4H-SiC–amorphous Sc0.9Si0.1N1.03 interface | ML-r2SCAN with hybrid band edges (remark: a learned potential made the glass; this method failed a lab check) | conduction band offset (CBO, Sc0.9Si0.1N1.03 relative to 4H-SiC): -0.31 eV
Rb2BaSnSe4 (I-42m), (001) face, from the bulk band edges | ML-r2SCAN+rVV10 | ionization energy: 4.13 eV